Machine-learning estimates, not calculations

estimated r²SCAN+rVV10 predicts that the P6_3/mmc Be (10-11)/Fd-3m LaMg2 (111) interface has a work of separation W_sep of 2.3 J m-2.
estimated r²SCAN+rVV10 gives the C2/m TaTe2 (20-1)/P-3m1 PtTe2 (0001) interface a work of separation W_sep of 0.35 J m-2.
estimated r²SCAN+rVV10 gives the Fm-3m PaN (111)/P-4m2 AlInAs2 (100) [zincblende (110)] interface (remark: this method failed a lab check: work of separation) a work of separation W_sep of 2.3 J m-2.
estimated r²SCAN+rVV10 gives P-3m1 HfTe2(0001) on P4/nmm AgLaOS(001) (remark: this method failed a lab check: work of separation) a work of separation W_sep of 0.71 J m-2.